Values estimated by a neural network for materials that may not exist

Compound	Space group	Case	Method	Remark	Result
Ba12Rh5In	Immm	-	ML-DFT (r2SCAN)	-	formation energy -0.23 eV per atom
crystalline Hf3YC4/amorphous HfSiO4, with 7 interfacial O atoms per nm²	-	-	ML-DFT (r2SCAN)	a learned potential made the glass	unrelaxed work of separation 1.57 J/m²
Zn3Mo/amorphous HfSiO4	-	-	ML-DFT (r2SCAN)	a learned potential made the glass	unrelaxed work of separation 0.58 J/m²
R-3 La4Ti3O12(01-12) on Fm-3m BaO(100)	-	-	ML-r2SCAN+rVV10 with HSE06 band edges	-	valence offset (film less substrate) -0.78 eV
bilayer Li2Pt(OH)6	-	-	ML-r2SCAN+rVV10	this method failed a lab check	work of separation 0.720 J/m²
AuAl7Y3Ca3	Fm-3m	-	ML-DFT (r2SCAN)	-	shear modulus 41.4 GPa
V6Cu12Si2Sn3Os10	R3m	-	ML-DFT (r2SCAN)	-	formation energy -0.08 eV per atom
BaInSiAgBi3S9	P2_1/m	-	ML-r2SCAN+rVV10	-	estimated band gap 0.00 eV
GeTa4As8	R3m	(01-12) surface	ML-RPBE	-	adsorption energy of CO by RPBE -1.02 eV
amorphous Ge42Si15Te15Se28	-	-	ML-r2SCAN+D3	a learned potential made the glass	formation energy -0.03 eV/atom
AlN/In0.125Ga0.875N on GaN(10−10)	-	-	ML-HSE06+SOC	this method failed a lab check	hole barrier from the first layer into the second -0.74 eV
Al(110)/Bi2Se3 monolayer	-	-	ML-r2SCAN+rVV10	-	unrelaxed work of separation 1.12 J/m²